Estimates for ideal, clean interfaces

We ran ML-r2SCAN+rVV10 on Be(0001) deposited on LaCuOS(102) (remark: this method failed a lab check: work of separation) and found that its work of separation per unit area is 1.4 J m⁻².

When SrSi6N8(010) deposited on CaMgC2O6(10-14) is calculated with ML-r2SCAN+rVV10, the work of separation per unit area is 1.64 J m⁻².

We ran ML-r2SCAN+rVV10 on P-3m1 CaMg2Sb2(0001) on P-3m1 BaMg2Bi2(0001) and found that its work of separation per unit area is 1.26 J m⁻².

When Pmmn Cu3Ge(001) on P63/mmc TiSe(10-10) is calculated with ML-r2SCAN+rVV10, the work of separation per unit area is 1.13 J m⁻².

When Ag(100) deposited on Fe3Al2Si3(001) is calculated with ML-r2SCAN+rVV10 (remark: this method failed a lab check: work of separation), the work of separation per unit area is 2.27 J m⁻².

We ran ML-r2SCAN+rVV10 on Pb(111)/TaB(101) (remark: this method has passed no lab check, and failed one on pairs that react) and found that its interface separation energy is 1.96 J m⁻².

When Cr3C(011) deposited on Re(10-10) is calculated with ML-r2SCAN+rVV10, the work of separation per unit area is 6.1 J m⁻².

We ran ML-r2SCAN+rVV10 on InGaN2(110) [wurtzite (10-10)] deposited on Cu2HgSiSe4(110) and found that its work of separation per unit area is 0.88 J m⁻².

When RuAl(110) deposited on Bi2GeTe4(0001) is calculated with ML-r2SCAN+rVV10 (remark: this method failed a lab check: work of separation), the work of separation per unit area is 1.34 J m⁻².

We ran ML-r2SCAN+rVV10 on Ti6O(0001) deposited on ErMg(100) and found that its work of separation per unit area is 2.88 J m⁻².

When CoSn2(100) deposited on Ta(110) is calculated with ML-r2SCAN+rVV10, the work of separation per unit area is 2.81 J m⁻².

We ran ML-r2SCAN+rVV10 on trigonal GeO2(01-11) deposited on CdSnAs2(110) and found that its work of separation per unit area is 1.54 J m⁻².

We ran ML-r2SCAN+rVV10 on Rh2O3(100) deposited on BaO2(001) and found that its work of separation per unit area is 1.76 J m⁻².

We ran ML-r2SCAN+rVV10 on Ta2C(10-10) deposited on WB2(10-12) and found that its work of separation per unit area is 5.33 J m⁻².

When I4/mmm In(101) on P63/mmc Ta2GaC(0001) is calculated with ML-r2SCAN+rVV10, the work of separation per unit area is 3.21 J m⁻².

We ran ML-r2SCAN+rVV10 on CuZn(110) on NiSi(011) (MnP structure) (remark: this method has passed no lab check, and failed one on pairs that react) and found that its interface separation energy is 2.73 J m⁻².

When YSe(100) deposited on PdSe(001) is calculated with ML-r2SCAN+rVV10 (remark: this method failed a lab check: work of separation), the work of separation per unit area is 2.37 J m⁻².

When I4/mmm In(001) on Pnma Ir2Si(001) is calculated with ML-r2SCAN+rVV10, the work of separation per unit area is 2.59 J m⁻².

We ran ML-r2SCAN+rVV10 on Ti3AlC(111) deposited on HoHg(111) and found that its work of separation per unit area is 2.93 J m⁻².

When Pm-3n Mo3Si(100) on P-62m Pt2Ge(10-11) is calculated with ML-r2SCAN+rVV10, the work of separation per unit area is 4.18 J m⁻².

We ran ML-r2SCAN+rVV10 on VNi3(112) deposited on Cu3Ge(001) and found that its work of separation per unit area is 3.78 J m⁻².

We ran ML-r2SCAN+rVV10 on P42/mnm TaO2(100) on Fm-3m Ni(100) and found that its work of separation per unit area is 2.21 J m⁻².

We ran ML-r2SCAN+rVV10 on Mo2GaC(0001) deposited on TiB(001) and found that its work of separation per unit area is 5.32 J m⁻².

We ran ML-r2SCAN+rVV10 on Li2S(110) deposited on AgCuS(110) and found that its work of separation per unit area is 0.71 J m⁻².

When R-3m AgScO2(01-12) on I-42d AgInSe2(101) is calculated with ML-r2SCAN+rVV10, the work of separation per unit area is 0.88 J m⁻².

When I4/mcm Cr5B3(001) on P63/m Nb3Te4(10-10) is calculated with ML-r2SCAN+rVV10, the work of separation per unit area is 2.84 J m⁻².

When Co2B(110) deposited on LaPd3(100) is calculated with ML-r2SCAN+rVV10, the work of separation per unit area is 3.52 J m⁻².

We ran ML-r2SCAN+rVV10 on BeSe(110) deposited on AlN(11-20) and found that its work of separation per unit area is 0.84 J m⁻².

We ran ML-r2SCAN+rVV10 on Fd-3m LaRh2(100) on Pnma NaMgF3(010) (remark: this method failed a lab check: work of separation) and found that its work of separation per unit area is 0.92 J m⁻².

We ran ML-r2SCAN+rVV10 on AuSn4(010) deposited on ZrSiS(001) and found that its work of separation per unit area is 0.46 J m⁻².

We ran ML-r2SCAN+rVV10 on InGaP2(112) [zincblende (110)] deposited on CuGaSe2(110) and found that its work of separation per unit area is 1.47 J m⁻².

When monoclinic MoO2(010) deposited on CoF2(101) is calculated with ML-r2SCAN+rVV10 (remark: this method failed a lab check: work of separation), the work of separation per unit area is 1.9 J m⁻².